Machine-learning estimates, not calculations

With surrogate HSE06, we obtain for the V_P-O_i complex in cubic GaP (remark: shallow levels aren't counted) a transition level above valence band (+1/-1) of 1.23 eV.
Calculations on the 1NN complex of Hf at a site normally held by Al with Li at an interstitial site in zinc-blende AlAs with ML-HSE06 (remark: shallow levels aren't counted) yield a thermodynamic charge transition level (+1/0) from the valence band of 1.94 eV.
With ML-estimated HSE06, we obtain for a nearest-neighbor pair of substitutional Te on the Se sublattice and N at a Se site in 2H-WSe2 (P63/mmc) (remark: shallow levels aren't counted) a charge transition level (0/-1) below the conduction band minimum of 1.13 eV.
With surrogate HSE06, we obtain for a Ni_i interstitial beside a Mg_Al substitution in wurtzite AlN (remark: shallow levels aren't counted) a ε(+1/0) − E_V of 1.82 eV.
With surrogate HSE06, we obtain for the nearest-neighbour pair of a single H interstitial and one Ba atom in place of a host C atom in 4H-SiC (P63mc) a binding energy (attraction positive) for Ba_C(+1) + H_i(+1) → Ba_C–H_i(+2) of 1.24 eV.
Calculations on W on the Ti site beside K in place of one Ti atom in anatase TiO2 with estimated HSE06 yield a pair binding energy at total charge +1 of 0.4 eV.
With ML-HSE06, we obtain for Pt on Ge's site next to interstitial H in SiGe, ordered as zinc blende (the real alloy is random) a complex binding energy with E_F at the conduction band's bottom of 0.52 eV.
With ML-estimated HSE06, we obtain for a F atom at an interstitial site next to interstitial N in ZB GaAs a charge-conserving binding energy for F_i(-1) + N_i(0) → F_i–N_i(-1) of 0.5 eV.
Calculations on Re on Hf's site next to W on Hf's site in polar orthorhombic HfO2 (Pca21) with surrogate HSE06 (remark: shallow levels aren't counted) yield a +3/+2 transition level relative to the CBM (downward) of 3.2 eV.
With ML-estimated r2SCAN, we obtain for the interstitial Ta atom [+5] in Al2O3 (C2/m) (θ-phase) a long-range migration barrier of 2.33 eV.
Calculations on a complex of a vanadium interstitial defect and a substitutional phosphorus dopant in cubic diamond (C) with ML-predicted HSE06 yield an association energy for ($\mathrm{P_{C}}$–$\mathrm{vanadium_{i}}$)$^{•}$ from $\mathrm{P_{C}}^{•}$ + $\mathrm{vanadium_{i}}^{×}$ (energy released on pairing) of 0.84 eV.
With surrogate HSE06, we obtain for the 1NN complex of Sn occupying one Si site with W occupying one Si site in sinoite (Si2N2O) an energy gain upon Sn_Si(0) + W_Si(0) → Sn_Si–W_Si(0) of 0.3 eV.
Calculations on an extra Na atom between lattice sites directly beside a single Cu atom replacing La in hexagonal La2O3 with estimated HSE06 (remark: shallow levels aren't counted) yield a position of the +2/+1 level above the VBM of 0.4 eV.
With estimated HSE06, we obtain for the Be_Ga-Nb_Ga complex in β-Ga2O3 a complex binding energy for total charge +1 of 1.11 eV.
Calculations on a Co interstitial paired with a Fe atom at an interstitial site in silicon with ML-HSE06 (remark: shallow levels aren't counted) yield an energy of the +2/+1 transition above the valence band top of 0.27 eV.
Calculations on P replacing a B atom next to a Li interstitial in c-BN with ML-estimated HSE06 yield a binding energy when E_F lies at the valence band's top of -1.44 eV.
Calculations on Te on O's site next to interstitial H in α-quartz SiO2 (P3221) with estimated HSE06 yield a fixed-charge binding energy (q = +1) of 0.86 eV.
With ML-HSE06, we obtain for Ba on Ga's site next to Ta on Ga's site in wurtzite GaN (remark: shallow levels aren't counted) a thermodynamic +1/0 level above the valence band of 3.01 eV.
Calculations on silicon at an yttrium site paired with a tellurium atom occupying an oxygen site in bixbyite Y2O3 with ML-HSE06 yield an energy released by the reaction Si_Y(-2) + Te_O(-1) → Si_Y–Te_O(-3) of 1.65 eV.
With surrogate HSE06, we obtain for a single Ba atom replacing Ga next to one Al atom in place of a host Zn atom in InGaZnO4 (P2/m) (an ordered alloy) (remark: shallow levels aren't counted) a location of ε(+1/0) above the valence band edge of 0.87 eV.
Calculations on C on the S site next to a Co atom at an interstitial site in bulk 2H-MoS2 with ML-HSE06 yield a binding energy (positive if they attract) (between neutral defects) of 1.57 eV.
Calculations on a complex of Cl in place of one O atom and a Na atom occupying a Zr site in monoclinic ZrO2 with estimated HSE06 (remark: shallow levels aren't counted) yield a 0/-2 charge-state transition energy above the VBM of 1.57 eV.
With ML-predicted HSE06, we obtain for a complex of Zr on the Sn sublattice and a single I atom replacing O at nearest-neighbour separation in α-SnO (P4/nmm) a binding energy (positive if they attract) (I_O(+1) + Zr_Sn(0) → I_O–Zr_Sn(+1)) of 0.14 eV.
With estimated r2SCAN, we obtain for Ga_C–V_C pair in TiC (rock-salt) a hopping barrier for long-range diffusion of 4.88 eV.
Calculations on K on Ge's site next to P on Ge's site in quartz-type GeO2 with surrogate HSE06 (remark: shallow levels aren't counted) yield a -1/-2 charge-state transition energy above the VBM of 2.66 eV.
With ML-predicted HSE06, we obtain for one K atom in place of a host Mg atom paired with S occupying one O site at nearest-neighbour distance in B1 MgO a binding energy of the +4 complex of 2.66 eV.
With ML-predicted HSE06, we obtain for La on the Hf sublattice immediately neighbouring interstitial N in HfSiO4 (I41/amd) a binding energy (positive if they attract) (La_Hf(-1) + N_i(+3) → La_Hf–N_i(+2)) of 1.67 eV.
Calculations on a nearest-neighbor pair of substitutional gallium on the zinc sublattice and fluorine replacing a tellurium atom in zinc-blende ZnTe with ML-estimated HSE06 yield a binding energy evaluated at mid-gap of 0.03 eV.
With surrogate r2SCAN, we obtain for Lu(In) diffusing via V(In) in the -3 charge state in InP (zinc-blende) a hopping barrier for long-range diffusion of 1.77 eV.
Calculations on the interstitial Ta atom in charge state +5 in fluorite CaF2 with surrogate r2SCAN yield an energy barrier for diffusion (excluding formation) of 2.82 eV.